Estimates, from a fitted model

ML-estimated lattice constant a [Å]:
Cs2Ga2N2O7 [P321]: 6.79
Gd₃FeBiO₇ [P6₃, No. 173]: 8.34
Nd2Mn1.95Ca0.05Se2O3 [I4/mmm]: 4.138
DyC3H3O6 [R3m]: 10.41
Dy(TaSn)6 [P6/mmm]: 5.764
YMgSi [P6̄2m, No. 189]: 6.38
Y0.796Sc0.199Eu0.005P0.8As0.2O4 [I41/amd]: 7.59
RbCoPS₄ [R3̄, No. 148]: 8.63